Crystal & Symmetry & Case & Method & Remark & Result \\
\hline
6H-SiC(000$\bar{1}$) contacted by TiZn$_2$ & - & - & ML-r²SCAN with HSE06 band edges & this method failed a lab check & n-type SBH 1.08 eV \\
monoclinic Y$_3$InN$_4$ & P2/m, monoclinic & indium vacancy (V$_\text{In}$) & ML-HSE06 & further charges may be stable & (1+/0) donor level above the valence band 0.73 eV \\
monoclinic CsAgSe & C2/m, monoclinic & - & ML-r²SCAN+rVV10 & - & E$_{form}$ -0.81 eV/atom \\
rhombohedral SrAg$_9$Sn$_2$ & R$\bar{3}$m, rhombohedral & - & ML-r2SCAN & - & plasma energy 4.40 eV \\